crystal & theory & remark & separation work [J/m^2] \\
\hline
AuI (001) on NbSb$_{2}$ (10$\bar{1}$) & ML-r2SCAN+rVV10 & this method failed a lab check & 0.25 \\
LiBr (100) on LaP (100) & ML-r2SCAN+rVV10 & this method failed a lab check & 0.47 \\
AgCoO$_{2}$ (0001) on Sr$_{2}$NI (10$\bar{1}$1), coincidence cell 2 & ML-r2SCAN+rVV10 & this method failed a lab check & 1.21 \\
PtSn (10$\bar{1}$0) on ScAl$_{3}$C$_{3}$ (0001) & ML-r2SCAN+rVV10 & this method failed a lab check & 2.01 \\
NaLuS$_{2}$ (10$\bar{1}$4) on KF (100) & ML-r2SCAN+rVV10 & this method failed a lab check & 0.68 \\
KNO$_{3}$ (11$\bar{2}$0) on KMgH$_{3}$ (100) & ML-r2SCAN+rVV10 & this method failed a lab check & 0.40 \\
Bi$_{2}$GeO$_{5}$ (100) on Cu$_{2}$GeSe$_{3}$ (010) & ML-r2SCAN+rVV10 & this method failed a lab check & 1.00 \\
MgGeP$_{2}$ (110) on NaTmS$_{2}$ (10$\bar{1}$4) & ML-r2SCAN+rVV10 & this method failed a lab check & 0.68 \\
LaYO$_{3}$ (100) on TaN (10$\bar{1}$0) [P$\bar{6}$m2] & ML-r2SCAN+rVV10 & this method failed a lab check & 1.55 \\
P4132 Nb3Al2C(100) on P63/mmc Cr2AlC(10-10) & ML-r2SCAN+rVV10 & this method failed a lab check & 3.03 \\
RuSi (100) on MgBr$_{2}$ (0001) & ML-r2SCAN+rVV10 & this method failed a lab check & 0.38 \\
Pm-3m TmTl(100) on Fd-3m Si(110) & ML-r2SCAN+rVV10 & this method failed a lab check & 3.16 \\